Learned estimates of DFT results for possibly hypothetical materials (not first-principles results).

Calculations on crystalline Os/a-HfSiO4, with 2 interfacial O atoms per nm² with ML-r2SCAN meta-GGA (remark: a learned potential made the glass; this method failed a lab check) yield an effective work function of 5.19 eV.
With ML-HSE06+SOC, we obtain for InxAl1−xP (x = 0.8125)/ZnS1−xTex (x = 0.625) on AlP(001) (remark: this method failed a lab check) a valence band offset Ev(In0.8125Al0.1875P) − Ev(ZnS0.375Te0.625) of -0.37 eV.
With ML-r²SCAN+U, we obtain for Na4NiPoO6 (space group P-1) a formation energy per atom of -1.50 eV per atom.
Calculations on the 1L-BiOCl/Cd(10-10) interface with ML-r²SCAN+rVV10 yield a Wad (unrelaxed) of 0.27 J m⁻².
Calculations on SrxCa1−xHfO3 (x = 0.5)/LaScxIn1−xO3 (x = 0.5) on BaZrO3(001) with an ML model of a dielectric-dependent hybrid+SOC (remark: this method failed a lab check) yield a conduction band offset Ec(LaSc0.5In0.5O3) − Ec(Sr0.5Ca0.5HfO3) of 0.32 eV.
Calculations on Cr vacancy hopping in CuCrTiO4 (space group P4_122, no. 91) (ion charge: 2, path: the easiest) with ML-HSE06 on a learned potential's paths yield a diffusion barrier of 1.66 eV.
With ML-r²SCAN+rVV10, we obtain for Pm-3n Nb3Ge(110) on Fm-3m ZrN(100) (remark: this method failed a lab check) a work of interfacial separation of 3.10 J m⁻².
Calculations on LiInSn2Cl6 (space group R3, no. 146) with ML-r²SCAN+rVV10 yield an effective mass of electrons of 1.23 m_e.
With ML-r2SCAN meta-GGA, we obtain for CoHg3O4 (space group Pmmm, no. 47) (remark: without LO-TO splitting) a highest Γ-point phonon frequency of 558 1/cm.
With ML-r²SCAN+rVV10, we obtain for amorphous Si72Pb17Li11 oxide (remark: a learned potential made the glass) a density (d) of 3.42 g/cm3.
With ML-r2SCAN meta-GGA, we obtain for a (10-10)-oriented surface of magnesium metaniobate (MgNb2O6) (space group R3, no. 146) a valence band maximum below the vacuum level of 7.79 eV.
With ML-HSE06 hybrid DFT, we obtain for Er3Ge2O6Cl5 (space group C2/m) an ion-clamped dielectric constant of 3.03.
Calculations on Ga on Ge's site in CaGeO3 (space group P-1) with ML-r²SCAN with HSE06 band edges (remark: further charges may be stable) yield an E(+1/0) - E_VBM of 0.99 eV.
With ML-r²SCAN+rVV10, we obtain for amorphous Ti92Y8 oxynitride with 46% N (remark: a learned potential made the glass) a density (d) of 4.29 g/cm3.
Calculations on ReAsBrO6 (space group Pbcn, no. 60) with ML-r2SCAN meta-GGA yield a modulus of rigidity of 38.0 GPa.
Calculations on PdTe2 on an AlGaN2(10-10) substrate with ML-r²SCAN with HSE06 band edges (remark: this method failed a lab check) yield a Schottky barrier height for electrons of 1.97 eV.